Crystal; Symmetry; System; Functional; Ionization energy [eV]
Cd₄MgSe₅ (11-20); R3m; -; ML-r2SCAN+rVV10; 6.10
CuSiO₃ (010); P-1; -; ML-r2SCAN+U+rVV10; 7.18
C₃H₃KO₃ (010); P2₁/c; -; ML-r²SCAN; 5.21
Sc2Ge2O7; P31; (10-13) surface; ML-r²SCAN; 7.19
K₆InS₄Cl (21-30); P6₃mc; -; ML-r2SCAN+rVV10; 3.40
BaIn₆C₆O₂₂ (011); Imm2; -; ML-r2SCAN+rVV10; 6.83
Ni₃V₂O₈ (130); Cmce; -; ML-r2SCAN+U; 7.21
Cs₃BSe₃O₁₂ (100); P2₁/c; -; ML-r²SCAN; 6.81
NbO(AsO₄); P4/n; (001) facet; ML-r²SCAN; 9.44
Al5As3S3; Cm; (010) surface; ML-r2SCAN+rVV10; 6.05
CsAg₂VSeS₃ (100); C2; -; ML-r2SCAN+rVV10; 4.76
AsS₂F (110); Cmcm; -; ML-r2SCAN+rVV10; 6.27